Machine-learning estimates, not calculations

| Formula | Symmetry | System | Functional | Remark | Result |
|---|---|---|---|---|---|
| ferroelectric orthorhombic hafnium dioxide | - | pair made of a vacancy on the O sublattice and a substitutional Si impurity at the O site | surrogate HSE | shallow levels aren't counted | (8+/6+) defect level above the top of the valence band 1.57 eV |
| bromellite (beryllia) | - | pair made of a substitutional Mo impurity at the Be site and a substitutional C impurity at the Be site | ML-predicted HSE | - | E_bind (energy released on pairing) for C_Be^0 + Mo_Be^0 -> (C_Be–Mo_Be)^0 1.72 eV |
| HfZrO4 | Pc | Mg on Hf's site next to Mn on Hf's site, an ordered alloy | estimated HSE | shallow levels aren't counted | (1+/0) defect level below the bottom of the conduction band 4.66 eV |
| cubic scandium(III) oxide | Ia-3 | pair made of the C interstitial and a substitutional Al impurity at the Sc site | ML-estimated HSE | - | E_bind (energy released on pairing) for Al_Sc^0 + C_i^2- -> (Al_Sc–C_i)^2- 0.66 eV |
| diamond cubic silicon | - | pair made of the Be interstitial and Pd on a lattice site | surrogate HSE | shallow levels aren't counted | (0/1-) defect level above the top of the valence band 0.91 eV |
| hexagonal lanthanum(III) oxide | - | interstitial As diffusion, q=+5 | ML-estimated r²SCAN | - | migration barrier 1.99 eV |
| α-quartz silicon dioxide | - | pair made of the vanadium interstitial and a substitutional Ga impurity at the Si site | surrogate HSE | shallow levels aren't counted | (1-/2-) defect level above the top of the valence band 7.56 eV |
| 4H-SiC | P63mc | Sc on C's site next to interstitial vanadium (V, which isn't a vacancy) | surrogate HSE | - | E_bind (energy released on pairing) for Sc_C^0 + vanadium_i^2+ -> (Sc_C–vanadium_i)^2+ 1.92 eV |
| bcc molybdenum | - | migration of the Hf_Mo–V_Mo pair | ML-estimated r²SCAN | - | migration barrier 1.57 eV |
| 2H-molybdenum(IV) sulfide | P6_3/mmc | pair made of a substitutional Sb impurity at the Mo site and a substitutional In impurity at the Mo site | ML-HSE | - | E_bind (energy released on pairing) for In_Mo^1- + Sb_Mo^1- -> (In_Mo–Sb_Mo)^2- -0.37 eV |
| β-silicon nitride | - | interstitial Fe diffusion, q=+3 | ML-estimated r²SCAN | - | migration barrier 0.25 eV |
| anatase titania | - | pair made of a substitutional Ta impurity at the Ti site and a substitutional Re impurity at the Ti site | ML-estimated HSE | shallow levels aren't counted | (2+/1+) defect level above the top of the valence band 3.47 eV |
| wurtzite zinc(II) oxide | P6_3mc | pair made of the H interstitial and a substitutional Be impurity at the Zn site | estimated HSE | - | E_bind (energy released on pairing) for Be_Zn^0 + H_i^1+ -> (Be_Zn–H_i)^1+ 0.42 eV |
| monoclinic zirconium oxide | P2_1/c | pair made of a substitutional In impurity at the Zr site and a substitutional Cl impurity at the O site | surrogate HSE | - | E_bind (energy released on pairing) for Fermi level at the host's own trapped hole's level 1.16 eV |
| alpha-quartz germanium oxide | - | pair made of a substitutional P impurity at the Ge site and a substitutional Be impurity at the Ge site | surrogate HSE | - | E_bind (energy released on pairing) for Fermi level at the host's own trapped hole's level 0.07 eV |
| theta-aluminium oxide | C2/m | pair made of a substitutional Te impurity at the O site and a substitutional Si impurity at the O site | estimated HSE | - | E_bind (energy released on pairing) for neutral defects 1.31 eV |
| titanium nitride | - | diffusion of nitrogen-site gold via nitrogen vacancies | ML-predicted r²SCAN | - | migration barrier 3.47 eV |
| α-SnO | P4/nmm | Nb on Sn's site next to interstitial vanadium (V, which isn't a vacancy) | ML-estimated HSE | shallow levels aren't counted | (4+/3+) defect level above the top of the valence band 0.15 eV |
| bixbyite indium sesquioxide | - | pair made of the Cu interstitial and a substitutional F impurity at the O site | ML-estimated HSE | shallow levels aren't counted | (3+/2+) defect level above the top of the valence band 1.03 eV |
| cassiterite (stannic oxide) | - | pair made of a substitutional La impurity at the Sn site and a substitutional Ga impurity at the Sn site | surrogate HSE | shallow levels aren't counted | (0/1-) defect level above the top of the valence band 1.1 eV |
| rocksalt magnesia | - | pair made of a substitutional N impurity at the O site and a substitutional Be impurity at the Mg site | estimated HSE | shallow levels aren't counted | (3+/1+) defect level above the top of the valence band 1.25 eV |
| wurtzite gallium(III) nitride | P6_3mc | pair made of the Co interstitial and a vacancy on the N sublattice | ML-predicted HSE | - | E_bind (energy released on pairing) for neutral defects 2.09 eV |
| C | Fd-3m | interstitial C next to interstitial Li | ML-HSE | - | E_bind (energy released on pairing) for Fermi level at the valence band maximum 1.04 eV |
| zircon-type hafnium orthosilicate | - | pair made of a substitutional Ni impurity at the Si site and a substitutional Al impurity at the Hf site | ML-predicted HSE | shallow levels aren't counted | (1+/0) defect level above the top of the valence band 0.7 eV |
| 2H-tungsten diselenide | P6_3/mmc | pair made of a substitutional Nb impurity at the W site and a substitutional Mo impurity at the W site | ML-estimated HSE | - | E_bind (energy released on pairing) for Mo_W^0 + Nb_W^1- -> (Mo_W–Nb_W)^1- -0.17 eV |
| diamond-cubic germanium | - | pair made of the C interstitial and the Be interstitial | ML-HSE | - | E_bind (energy released on pairing) for Be_i^1+ + C_i^0 -> (Be_i–C_i)^1+ 1.9 eV |
| CuAu-type In0.5Ga0.5As | - | pair made of a substitutional Zr impurity at the In site and a substitutional Sn impurity at the In site, an ordered alloy | ML-HSE | - | E_bind (energy released on pairing) for neutral defects -0.27 eV |
| cubic gallium(III) phosphide | - | pair made of a substitutional N impurity at the P site and a substitutional Cd impurity at the Ga site | ML-estimated HSE | - | E_bind (energy released on pairing) for Cd_Ga^1- + N_P^0 -> (Cd_Ga–N_P)^1- 0.41 eV |
| zincblende gallium(III) arsenide | - | pair made of a substitutional P impurity at the As site and a substitutional N impurity at the As site | ML-estimated HSE | - | E_bind (energy released on pairing) for N_As^0 + P_As^0 -> (N_As–P_As)^0 -0.02 eV |
| zincblende gallium antimonide | - | interstitial Co diffusion, q=+1 | ML-predicted r²SCAN | - | migration barrier 0.43 eV |
| BN | F-43m | Y migration by the vacancy mechanism, zinc-blende, on B's site, paired with a vacancy of B, charge -3 | surrogate r²SCAN | - | migration barrier 3.74 eV |
| bixbyite yttrium(III) oxide | - | pair made of a substitutional Zn impurity at the Y site and a substitutional Na impurity at the Y site | surrogate HSE | - | E_bind (energy released on pairing) for Na_Y^2- + Zn_Y^1- -> (Na_Y–Zn_Y)^3- -0.31 eV |